compound, functional, remark, density [g/cm3]
amorphous Zn87Bi13 oxide, ML-r²SCAN+rVV10, a learned potential made the glass, 6.19
(Al2O3)0.527(ZrO2)0.473 glass, ML-r²SCAN+rVV10, a learned potential made the glass, 4.03
"Ta2O5–GeO2–ZrO2 glass (73.9 mol% Ta2O5, 13.9 mol% GeO2, 12.2 mol% ZrO2)", ML-r²SCAN+rVV10, a learned potential made the glass, 7.13
amorphous Ti59P23Si18 oxide, ML-r²SCAN+rVV10, a learned potential made the glass, 3.10
(La2O3)0.658(B2O3)0.144(SiO2)0.198 glass, ML-r²SCAN+rVV10, a learned potential made the glass, 5.60
amorphous In39Ag16Ge8Te37, ML-r²SCAN+rVV10, a learned potential made the glass, 6.51
In17Ge14Se69 glass (at.%), ML-r²SCAN+rVV10, a learned potential made the glass, 4.76
(Ta2O5)0.474(Nb2O5)0.281(ZnO)0.246 glass, ML-r²SCAN+rVV10, a learned potential made the glass, 6.27
(SiO2)0.857(P2O5)0.143 glass, ML-r²SCAN+rVV10, a learned potential made the glass, 2.30
glassy Ni70Nb17B13 (at.%), ML-r²SCAN, a learned potential made the glass, 8.68
(Al2O3)0.6(SrO)0.4 glass, ML-r²SCAN+rVV10, a learned potential made the glass, 3.41
glassy Zr71Al29 (at.%), ML-r²SCAN, a learned potential made the glass, 5.68
Si0.72Al0.28O1.01N0.57 glass, ML-r²SCAN+rVV10, a learned potential made the glass, 2.78
Ge41Si24Te35 glass (at.%), ML-r²SCAN+rVV10, a learned potential made the glass, 4.81
"HfO2–Nb2O5–SiO2–Ta2O5 glass (91.8 mol% HfO2, 2.1 mol% Nb2O5, 5.2 mol% SiO2, 1 mol% Ta2O5)", ML-r²SCAN+rVV10, a learned potential made the glass, 8.92
(B2O3)0.429(SiO2)0.343(BaO)0.229 glass, ML-r²SCAN+rVV10, a learned potential made the glass, 2.88